Estimates for ideal, clean interfaces

At the ML-r2SCAN+rVV10 level, ThNi2 (10-11) with a NiAl (111) overlayer shows a work of separation of 3.42 J/m².

According to ML-r2SCAN+rVV10, PdGe (101) with a TaB2 (10-11) overlayer has a work of separation of 2.24 J/m².

At the ML-r2SCAN+rVV10 level, WTe2 (001) with a Sc3InN (110) overlayer shows a work of separation of 1.47 J/m².

According to ML-r2SCAN+rVV10, Xe (110) with a TiO2 (101) [I41/amd] overlayer has a work of separation of 0.15 J/m².

According to ML-r2SCAN+rVV10, GeS (100) with a MgH2 (101) overlayer has a work of separation of 0.35 J/m².

According to ML-r2SCAN+rVV10, Pm-3n V3Si(110) on F-43m ScPtSb(110) (remark: this method failed a lab check: work of separation) has a work of separation of 3.18 J/m².

According to ML-r2SCAN+rVV10, YPd3 (111) with a TaN (10-10) [P-6m2] overlayer has a work of separation of 2.19 J/m².

According to ML-r2SCAN+rVV10, WC (10-11) with a Fe3Al2Si4 (010) overlayer has a work of separation of 4.33 J/m².

According to ML-r2SCAN+rVV10, Pm-3m MgAu(111) on R-3c LaCuO3(01-12) has a work of separation of 4.6 J/m².

According to ML-r2SCAN+rVV10, Tl (0001) on SnO2 (101) (remark: this method failed a lab check: a work of adhesion's change between two substrates) has a work of separation of 1.13 J/m².

At the ML-r2SCAN+rVV10 level, P-3m1 HfTe2(0001) on Pnma GdAlO3(110) (remark: this method failed a lab check: work of separation) shows a work of separation of 0.3 J/m².

According to ML-r2SCAN+rVV10, C2/m Ni3Sn4(001) on Fm-3m AcH2(110) has a work of separation of 1.56 J/m².

According to ML-r2SCAN+rVV10, cubic CsPbBr3 (110) with a V (100) overlayer (remark: this method failed a lab check: work of separation) has a work of separation of 1.21 J/m².

At the ML-r2SCAN+rVV10 level, Na (110) on SnO2-terminated BaSnO3 (001) (remark: this method failed a lab check: a work of adhesion's change between two substrates) shows a work of separation of 1.83 J/m².

At the ML-r2SCAN+rVV10 level, ε-GaSe (0001) with a TiO (001) overlayer (remark: this method failed a lab check: work of separation) shows a work of separation of 0.77 J/m².

According to ML-r2SCAN+rVV10, BAs (100) with a CaSe (100) overlayer has a work of separation of 0.27 J/m².

According to ML-r2SCAN+rVV10, Fd-3m MgCu2(100) on I4/mmm NbGa3(001) has a work of separation of 2.69 J/m².

At the ML-r2SCAN+rVV10 level, I4/mmm Hf3Te2(001) on Ibam Ti6Ge5(010) shows a work of separation of 0.81 J/m².

According to ML-r2SCAN+rVV10, P63/mmc Ti3SiC2(10-12) on P63/mmc Zr(10-11) has a work of separation of 3.96 J/m².

At the ML-r2SCAN+rVV10 level, Fm-3m Mg2Ge(110) on I4/m Ga2Te5(101) shows a work of separation of 0.84 J/m².

According to ML-r2SCAN+rVV10, P63/mmc Ti2AlC(0001) on I-42m V3S(101) has a work of separation of 3.84 J/m².

At the ML-r2SCAN+rVV10 level, cubic CdS (110) with a Na2HgO2 (001) overlayer shows a work of separation of 0.35 J/m².

According to ML-r2SCAN+rVV10, 4H SiC (10-10) with a NbAs (101) overlayer (remark: this method failed a lab check: work of separation) has a work of separation of 2.74 J/m².

According to ML-r2SCAN+rVV10, Pt (110) with a ZrB2 (0001) overlayer has a work of separation of 6.27 J/m².

At the ML-r2SCAN+rVV10 level, Cu3Au (100) with a Hf3Te2 (001) overlayer shows a work of separation of 1.21 J/m².

At the ML-r2SCAN+rVV10 level, KCl (100) with a RbO (001) overlayer shows a work of separation of 0.18 J/m².

According to ML-r2SCAN+rVV10, Y2C (10-14) with a CuAl (10-1) overlayer has a work of separation of 2.5 J/m².

According to ML-r2SCAN+rVV10, Au (110) with a ThNi2 (10-10) overlayer has a work of separation of 3.75 J/m².

According to ML-r2SCAN+rVV10, ZrRh3 (100) with a cubic TaN (100) overlayer has a work of separation of 3.98 J/m².

According to ML-r2SCAN+rVV10, BaTe2 (112) with a NiGe (001) overlayer (remark: this method failed a lab check: work of separation) has a work of separation of 1.04 J/m².

According to ML-r2SCAN+rVV10, P42/mnm TaO2(110) on Fm-3m SrF2(110) (remark: this method failed a lab check: work of separation) has a work of separation of 1.06 J/m².

At the ML-r2SCAN+rVV10 level, I4/m Nb4N5(100) on P63/mmc Cd(10-10) shows a work of separation of 1.29 J/m².